formula  space group  case  method  remark  result
CsVO(SeO4)2  P2_12_12_1, No. 19  -  ML-r²SCAN shifted to the HSE06 gap  -  lowest photon energy with direct absorption coefficient α_dir ≥ 1 μm⁻¹ 3.7 eV
Ta(110) on V2C(111) (ζ-Fe2N structure)  -  -  ML-r²SCAN+rVV10  -  interfacial spacing d 1.5 Å
Ho4Si3S12  R3c, No. 161  -  ML-r2SCAN  -  hole effective mass along c 2.5 m₀
K2NaMoO3F3  R3, No. 146  -  ML-r²SCAN+rVV10  -  estimated lowest direct energy gap with spin–orbit effects 4.1 eV
C18H20B2F6AlN12Sb  P-1  -  ML-r²SCAN+rVV10  -  estimated direct band gap 4.1 eV
Nd4SbTe2Se  P2/m, No. 10  -  ML-r²SCAN+rVV10  -  average phonon frequency ⟨ω⟩ 108 cm-1
BaYPdIn  Amm2, No. 38  -  ML-r2SCAN  -  N(E_F) including spin-orbit coupling 0.7 per eV per atom
Hf2MgPd4In3  P-4m2, No. 115  -  ML-r2SCAN  -  spectral reflectance R(λ) at 633 nm 51 %
Sr2TiInNi4Sn3Rh5  Pm, No. 6  -  ML-r2SCAN  -  spectral reflectance R(λ) at 633 nm 57 %
Al2CTe(102) surface  I-42d, No. 122  from the bulk band edges  ML-r2SCAN  -  EA 4.1 eV
Rb4MoO4  I4/m, No. 87  -  ML-r2SCAN  -  energy by which FM order is favored over the best competing order -3 meV per magnetic atom
BaEu(OH)2Br2  Pbcn, No. 60  -  ML-r2SCAN  -  separation of the two highest valence bands in the VBM spin channel 0.00 eV
In3Fe5O12  Ia-3d  -  ML-r²SCAN shifted to the HSE06 gap  -  coefficient of direct absorption for 589 nm light 0 per μm
film of NbSn2 on ZnO(10-10)  -  -  ML-r²SCAN with HSE06 band edges  this method failed a lab check  hole barrier height 2.6 eV
BaSrRuO4  I4mm  -  ML-r2SCAN  -  absolute value of the spin polarization at E_F 91 %
SrMg7V2P14O33  P1  -  ML-HSE06  -  real part of the refractive index 1.7